Surrogate-model predictions

Nb2B3 (010) (Cmcm) with a lead (100) (Fm-3m) overlayer was studied in estimated r2SCAN+rVV10, where its work of separation W_sep equals 2.44 J/m². holmium (0001) (P63/mmc) with a tungsten carbide (11-20) (P-6m2) overlayer was studied in estimated r2SCAN+rVV10, where its work of separation W_sep equals 3.88 J/m². CaGe2O5 (10-1) (P-1) with a tantalum diantimonide (001) (C2/m) overlayer was studied in estimated r2SCAN+rVV10 (remark: this method failed a lab check: work of separation), where its work of separation W_sep equals 2.21 J/m². Within estimated r2SCAN+rVV10, SrAu2O4 (112) (I41/a) with a LaZn (110) (Pm-3m) overlayer (remark: this method failed a lab check: work of separation) is found to have a work of separation W_sep of 5.06 J/m². Within estimated r2SCAN+rVV10, Pm-3m BaSnO3(110) on I4/mcm SrS2(001) is found to have a work of separation W_sep of 1.45 J/m². Within estimated r2SCAN+rVV10, CuRhO2 (10-14) (R-3m) with a molybdenum disulfide (0001) (P63/mmc) overlayer is found to have a work of separation W_sep of 0.36 J/m². Within estimated r2SCAN+rVV10, scandium trialuminide (111) (Pm-3m) with a Ti3Ge (110) (I-4) overlayer is found to have a work of separation W_sep of 2.79 J/m². InGaO3 (0001) (P63/mmc) with a lanthanum fluorosulfide (001) (P4/nmm) overlayer was studied in estimated r2SCAN+rVV10, where its work of separation W_sep equals 0.88 J/m². titanium disulfide (0001) (P-3m1) with a copper (100) (Fm-3m) overlayer was studied in estimated r2SCAN+rVV10 (remark: this method failed a lab check: work of separation), where its work of separation W_sep equals 1.59 J/m². Ti3O (10-10) (P-31c) with a LaZn (111) (Pm-3m) overlayer was studied in estimated r2SCAN+rVV10, where its work of separation W_sep equals 2.72 J/m². Within estimated r2SCAN+rVV10, silver (100) (Fm-3m) with a nickel (111) (Fm-3m) overlayer is found to have a work of separation W_sep of 2.84 J/m². Within estimated r2SCAN+rVV10, PtCoO2 (01-12) (R-3m) with a palladium monotelluride (10-10) (P63/mmc) overlayer is found to have a work of separation W_sep of 1.07 J/m². Within estimated r2SCAN+rVV10, the osmium (0001)/lanthanum gallate (100) (orthorhombic perovskite type) interface (remark: this method failed a lab check: a work of adhesion's change between two substrates) is found to have a work of separation W_sep of 1.6 J/m². Within estimated r2SCAN+rVV10, I4/mcm Nb5Ge3(211) on P63/mmc Tm(10-10) is found to have a work of separation W_sep of 3.16 J/m². thallium antimony telluride (0001) (R-3m) with a beryllium oxide (10-10) (P63mc) overlayer was studied in estimated r2SCAN+rVV10, where its work of separation W_sep equals 0.29 J/m². AlGaN2 (010) (Pmc21) [wurtzite (10-10)] with a Rb2PtS2 (011) (Immm) overlayer was studied in estimated r2SCAN+rVV10, where its work of separation W_sep equals 0.55 J/m². Within estimated r2SCAN+rVV10, P4/mbm V3B2(110) on Pnma BaCu2S2(001) (remark: this method failed a lab check: work of separation) is found to have a work of separation W_sep of 3.93 J/m². Within estimated r2SCAN+rVV10, samarium oxysulfide (0001) (P-3m1) with an actinium (100) (Fm-3m) overlayer (remark: this method failed a lab check: work of separation) is found to have a work of separation W_sep of 1.71 J/m². Within estimated r2SCAN+rVV10, strontium oxide (100) (Fm-3m) with a niobium arsenide (001) (I41md) overlayer (remark: this method failed a lab check: work of separation) is found to have a work of separation W_sep of 1.26 J/m². Within estimated r2SCAN+rVV10, tetrapalladium sulfide (001) (P-421c) with a hafnium nitride (100) (Fm-3m) overlayer is found to have a work of separation W_sep of 3.26 J/m². Within estimated r2SCAN+rVV10, Fm-3m RbI(100) on Pm-3m CsAu(100) is found to have a work of separation W_sep of 0.24 J/m². Within estimated r2SCAN+rVV10, lead titanate (110) (Pm-3m) with a titanium trialuminide (001) (I4/mmm) overlayer (remark: this method failed a lab check: work of separation) is found to have a work of separation W_sep of 2.22 J/m². Within estimated r2SCAN+rVV10, Pnnm CrB4(001) on P4/mmm NbIr(101) is found to have a work of separation W_sep of 5.01 J/m². molybdenum ditelluride (001) (P21/m) with a magnesium (0001) (P63/mmc) overlayer was studied in estimated r2SCAN+rVV10, where its work of separation W_sep equals 0.6 J/m². Within estimated r2SCAN+rVV10, Pm-3m YB6(110) on Pnma PdGe(111) is found to have a work of separation W_sep of 2.41 J/m². Fddd TiSi2(010) on Pbam Ca2SnO4(010) was studied in estimated r2SCAN+rVV10 (remark: this method failed a lab check: work of separation), where its work of separation W_sep equals 2.24 J/m². tantalum nitride (10-10) (P-6m2) with a TbHg (100) (Pm-3m) overlayer was studied in estimated r2SCAN+rVV10, where its work of separation W_sep equals 2.94 J/m². Within estimated r2SCAN+rVV10, dysprosium chloride (001) (Cmcm) with a palladium disulfide (001) (Pbca) overlayer is found to have a work of separation W_sep of 0.18 J/m². Within estimated r2SCAN+rVV10, palladium diselenide (001) (Pbca) with a PtSn (10-10) (P63/mmc) overlayer (remark: this method failed a lab check: work of separation) is found to have a work of separation W_sep of 0.71 J/m². thorium dioxide (110) (Fm-3m) with a cobalt (100) (Fm-3m) overlayer was studied in estimated r2SCAN+rVV10 (remark: this method failed a lab check: work of separation), where its work of separation W_sep equals 0.87 J/m². Within estimated r2SCAN+rVV10, Cmc21 MoP2(010) on Pm-3n V3Sn(100) is found to have a work of separation W_sep of 3.09 J/m². Within estimated r2SCAN+rVV10, Y3Ge5 (010) (Fdd2) with a tantalum nitride (11-20) (P-6m2) overlayer is found to have a work of separation W_sep of 2.73 J/m².